TmScO₂(O₂) (space group Cm), temperature: 300 by ML-DFT-r2SCAN => direction-averaged phonon thermal conductivity of the isotopically pure crystal at 300 K from the Boltzmann transport equation with r2SCAN 15.3 W/m-K